{"formula": "W2OF8", "sg": "P4mm", "xc": "ML-r²SCAN+U", "shear modulus [GPa]": 17.5}
{"formula": "YSc3Ge3", "sg": "R-3", "case": "(21-31) surface", "xc": "ML-r2SCAN", "work function [eV]": 3.58}
{"formula": "Zn2ScNpO6", "sg": "P2_1/c", "xc": "ML-HSE06", "electronic permittivity": 4.48}
{"formula": "Sc2ZnGa", "sg": "Fm-3m", "xc": "ML-r2SCAN", "shear modulus [GPa]": 52}
{"formula": "Hf2Hg4Zn", "sg": "P4/mmm", "xc": "ML-r2SCAN", "bulk modulus [GPa]": 96}
{"formula": "TaH6N9F7", "sg": "P6_3/mmc", "xc": "ML-r²SCAN+rVV10", "bulk modulus [GPa]": 23.4}
{"formula": "marcasite-type osmium ditelluride", "case": "silver incorporated on the tellurium sublattice, at the allowed chemical potentials that minimize its formation energy", "xc": "ML-r²SCAN with HSE06 band edges", "remark": "further charges may be stable", "formation energy with Fermi level in mid gap [eV]": 3.01}
{"formula": "a-Al0.5Sr0.5O0.76N0.33–1L MoS2 interface", "xc": "ML-r²SCAN with hybrid band edges", "remark": "a learned potential made the glass; this method failed a lab check", "electron barrier [eV]": 2.44}